Learned estimates of DFT results for real and hypothetical materials

Compound	Functional	Remark	Result
amorphous GaAsTe (atomic ratio Ga:As:Te = 14:26:60)	ML-r²SCAN+D3	a learned potential made the glass	predicted energy gap excluding band tails 1.01 eV
amorphous As56S44	ML-r²SCAN+D3	a learned potential made the glass	predicted energy gap excluding band tails 1.80 eV
amorphous Mg51Pd41Sr8 oxynitride with 9% N	ML-r2SCAN	a learned potential made the glass	predicted E<sub>gap</sub> (incl. tail states) 2.38 eV
amorphous GaSeS (atomic ratio Ga:Se:S = 20:33:47)	ML-HSE06	a learned potential made the glass	predicted energy gap excluding band tails 1.96 eV
amorphous GeSbSeS (atomic ratio Ge:Sb:Se:S = 14:10:63:13)	ML-HSE06	a learned potential made the glass	predicted energy gap excluding band tails 2.19 eV
amorphous SbTeSe (atomic ratio Sb:Te:Se = 13:22:65)	ML-r²SCAN+D3	a learned potential made the glass	predicted energy gap excluding band tails 1.06 eV
amorphous Mg<sub>22.8</sub>Al<sub>16.3</sub>Ta<sub>3.9</sub>O<sub>57</sub>	ML-r2SCAN	a learned potential made the glass	predicted E<sub>gap</sub> (incl. tail states) 3.88 eV
amorphous Al54Si46 oxynitride with 39% N	ML-HSE06	a learned potential made the glass	predicted E<sub>gap</sub> (incl. tail states) 4.27 eV